Estimated by a model fitted to DFT

Crystal & Method & Remark & Result \\
\hline
Pmn2$_1$ Cu$_2$MgSiSe$_4$(010) with an I4/mmm Sr$_4$P$_2$O(110) overlayer & surrogate r2SCAN+rVV10 & - & separation work 0.56 J/m^2 \\
C2/m Ti8Se3(001) on P3121 BeF2(10-11) & surrogate r2SCAN+rVV10 & this method failed a lab check: work of separation & separation work 1.13 J/m^2 \\
I4/mcm CuAl2(110) on Fm-3m HoTe(100) & surrogate r2SCAN+rVV10 & - & separation work 1.4 J/m^2 \\
Mo(110) on BaO(110) (rock salt structure) & surrogate r2SCAN+rVV10 & this method failed a lab check: a work of adhesion's change between two substrates & ideal work of separation (W$_{sep}$) 1.53 J/m^2 \\
Fd$\bar{3}$m CoCr$_2$O$_4$(110) with a P6$_3$/mcm Zr$_5$Al$_3$C(10$\bar{1}$0) overlayer & surrogate r2SCAN+rVV10 & this method failed a lab check: work of separation & separation work 3.27 J/m^2 \\
Fd-3m Si(100) on Fm-3m MgS(100) & surrogate r2SCAN+rVV10 & - & separation work 0.43 J/m^2 \\
P4$_2$/mnm ZnSb$_2$O$_6$(101) with a P6/mmm La$_{10}$Si$_8$O$_3$(10$\bar{1}$0) overlayer & surrogate r2SCAN+rVV10 & this method failed a lab check: work of separation & separation work 3.26 J/m^2 \\
R$\bar{3}$m Sr$_2$NBr(10$\bar{1}$4) with a P$\bar{6}$m2 WC(10$\bar{1}$1) overlayer & surrogate r2SCAN+rVV10 & this method failed a lab check: work of separation & separation work 2.07 J/m^2 \\
Fm$\bar{3}$m Na$_2$Te(110) with a F$\bar{4}$3m CdS(110) overlayer & surrogate r2SCAN+rVV10 & - & separation work 0.53 J/m^2 \\
P6$_3$/mmc MoS$_2$(0001) with an I4/mmm Pt$_2$Si(112) overlayer & surrogate r2SCAN+rVV10 & this method failed a lab check: work of separation & separation work 0.69 J/m^2 \\
P42/mnm RuO2(110) on I4/mmm Ca4As2O(001) & surrogate r2SCAN+rVV10 & this method failed a lab check: work of separation & separation work 1.55 J/m^2 \\
P63mc MoN(10-10) on Immm K2PtS2(011) & surrogate r2SCAN+rVV10 & this method failed a lab check: work of separation & separation work 0.74 J/m^2 \\
Fm$\bar{3}$m Au(100) with a Pm$\bar{3}$m SrHg(111) overlayer & surrogate r2SCAN+rVV10 & - & separation work 2.08 J/m^2 \\
R3m NiS(11$\bar{2}$0) with a Fm$\bar{3}$m Pt(110) overlayer & surrogate r2SCAN+rVV10 & - & separation work 2.41 J/m^2 \\
Fd$\bar{3}$m MgCu$_2$(111) with a Pm$\bar{3}$m YAg(111) overlayer & surrogate r2SCAN+rVV10 & - & separation work 3.11 J/m^2 \\
Fm$\bar{3}$m HoTe(100) with a Cmcm HfGe$_2$(010) overlayer & surrogate r2SCAN+rVV10 & - & separation work 1.59 J/m^2 \\
C2/c GdNbO4(010) on P4/nmm TmOI(001) & surrogate r2SCAN+rVV10 & - & separation work 0.24 J/m^2 \\
I4/mmm Sr$_2$ZnN$_2$(110) with a P6$_3$/mmc WS$_2$(0001) overlayer & surrogate r2SCAN+rVV10 & - & separation work 0.5 J/m^2 \\
Fm$\bar{3}$m Pt(110) with a Fd$\bar{3}$m HfW$_2$(111) overlayer & surrogate r2SCAN+rVV10 & - & separation work 6.28 J/m^2 \\
P6$_3$/mmc Ti(10$\bar{1}$0) with a Fm$\bar{3}$m NiSi$_2$(111) overlayer & surrogate r2SCAN+rVV10 & - & separation work 4.07 J/m^2 \\
Pm-3m NbIr3(110) on I4/mcm Ir3Si(001) & surrogate r2SCAN+rVV10 & - & separation work 5.36 J/m^2 \\
P4/mmm NbIr(110) with a P2$_1$/m ZrTe$_3$(10$\bar{1}$) overlayer & surrogate r2SCAN+rVV10 & - & separation work 2.56 J/m^2 \\
film of Ca(111) on KCl(110) & surrogate r2SCAN+rVV10 & this method failed a lab check: a work of adhesion's change between two substrates & ideal work of separation (W$_{sep}$) 0.47 J/m^2 \\
Fm$\bar{3}$m Ar(111) with a R$\bar{3}$m NiBr$_2$(0001) overlayer & surrogate r2SCAN+rVV10 & - & separation work 0.17 J/m^2 \\